Output of a DFT surrogate for possibly hypothetical materials:

When Mg2Ni2Sc (C2/c, no. 15) is calculated with ML-r²SCAN, the α_s (opaque sample) is 37.8 %.
When Os3Si (Fm-3m, no. 225) is calculated with ML-r²SCAN, the α_s (opaque sample) is 38.1 %.
When Hf8TiNb4Mo4W (P-3m1, no. 164) is calculated with ML-r²SCAN, the α_s (opaque sample) is 35.3 %.
We ran ML-r²SCAN on Sr4MgGa2 (R-3m, no. 166) and found that its α_s (opaque sample) is 47.8 %.
We ran ML-r²SCAN on Sc2MnW (P4/mmm, no. 123) and found that its α_s (opaque sample) is 42.0 %.
When Li6TlPb3 (P2_1/m, no. 11) is calculated with ML-r²SCAN, the α_s (opaque sample) is 37.9 %.
We ran ML-r²SCAN on Sr2Cu3Ge2 (C2/m) and found that its α_s (opaque sample) is 47.1 %.
We ran ML-r²SCAN on Ca2LaYAg2Pd2 (P3m1, no. 156) and found that its α_s (opaque sample) is 39.4 %.
We ran ML-r²SCAN on Zr12IrGe3 (Pmmm, no. 47) and found that its α_s (opaque sample) is 36.9 %.
When Al5Rh4Zn4 (I4/m) is calculated with ML-r²SCAN, the α_s (opaque sample) is 41.3 %.
We ran ML-r²SCAN on MoTaC4 (P6/mmm, no. 191) and found that its α_s (opaque sample) is 44.1 %.
When Pt3Sn2Ga (Cmmm) is calculated with ML-r²SCAN, the α_s (opaque sample) is 32.5 %.
When YNi4Si2 (P4_2/mnm, no. 136) is calculated with ML-r²SCAN, the α_s (opaque sample) is 39.2 %.
When AlGa2Ni10Rh28Pb7 (P-4m2, no. 115) is calculated with ML-r²SCAN, the α_s (opaque sample) is 32.0 %.
When LaNiPdGe2 (I-4m2, no. 119) is calculated with ML-r²SCAN, the α_s (opaque sample) is 45.2 %.
When Lu3Cu3Sc8 (Immm) is calculated with ML-r²SCAN, the α_s (opaque sample) is 43.2 %.